- Mg2Al3In3Si2P10 [I-42m, #121]: ML-r2SCAN shear modulus of elasticity 41 GPa
- (110) Heusler DyPd2Sn surface: ML-RPBE E_ads(O) from RPBE -1.2 eV
- Ru [P6_3/mmc, #194], Co as a dilute alloying solute: ML-r2SCAN heat of solution with respect to the pure elemental solute 0.6 eV
- N-terminated diamond(001) contacted by Ti2N: ML-r2SCAN interfacial energy per unit area (γ_int) 1.8 J m-2
- Pt(001) on Si-ended CoSi(111) (FeSi structure): ML-r2SCAN+rVV10 (remark: this method failed a lab check) work of separation (WoS) 4.3 J m-2
- Zn2(TeO3)Br2 [Pccn], Zn migration by the interstitial mechanism, charge: 2, path: the easiest: ML-HSE06 on a learned potential's paths diffusion barrier 0.7 eV
- hexagonal NiSb(10-11)/tetragonal Bi2O2Se(101) interface: ML-r2SCAN+rVV10 (remark: this method failed a lab check) work of interfacial separation 1.1 J m-2
- RhPtGe [Pnma]: ML-r2SCAN ΔEf -0.5 eV/atom
- Zr3Si21N32 [P-6, #174]: ML-r2SCAN predicted band gap 2.1 eV
- intermetallic CoPd5 [P-62m, #189], V_Co[0] center, Co-rich: ML-r2SCAN defect formation enthalpy ΔHf 1.3 eV
- melt-quenched amorphous Si32.5Y2.4O57.9N7.2: ML-r2SCAN (remark: a learned potential made the glass) energy of formation -2.7 eV/atom
- amorphous Ag29Se55Te16: ML-r2SCAN with HSE06's shift (remark: a learned potential made the glass; this method failed a lab check) predicted optical gap E_opt from Tauc extrapolation 0.6 eV
- sodium indium selenide Na5InSe4 [P2_1/c, #14]: ML-r2SCAN+rVV10 κL (avg., isotopically pure, 300 K, r2SCAN-BTE) 0.6 W m-1 K-1
- Nb2Te3 bilayer: ML-r2SCAN+rVV10 (remark: this method failed a lab check) interlayer separation energy 0.37 J m-2
- AlGaSb2(001) contacted by ReSi: ML-r2SCAN with HSE06 band edges (remark: this method failed a lab check) n-type SBH 0.5 eV
- (101) LiFeCuSe2O7 surface [Pmmn, #59], from the bulk band edges: ML-HSE06 E_vac − E_VBM 6.4 eV
- holmium sulfide HoS2 [P2_1/c, #14]: ML-r2SCANh (remark: 4f levels left out) predicted band gap 1.2 eV
- Bi4(Au2S6)3 [C2, #5], P_S center: ML-DD-RSH-CAM (remark: further charges may be stable) E(0/+) - E_VBM 0.3 eV
- Na9CoSi6O18 [R-3]: ML-r2SCAN+rVV10 ΔEf -2.6 eV/atom
- Ag(111)/1L-Sb2Te3 junction: ML-r2SCAN+rVV10 rigid work of separation 0.8 J m-2
- Sc3Mn3Re3Ge8 [R3]: ML-r2SCAN ħω_p 1.4 eV
- cubic Ba3SnO(110)/cubic MgO(100) interface: ML-r2SCAN+rVV10 (remark: this method failed a lab check) work of interfacial separation 0.3 J m-2
- VO(NO4) [P4/mbm, #127]: ML-r2SCAN high-frequency dielectric constant ε∞ (r2SCAN) 3.6
- (110) AgInSi2Se6 surface [C2/c, #15]: ML-r2SCAN E_vac − E_VBM 5.9 eV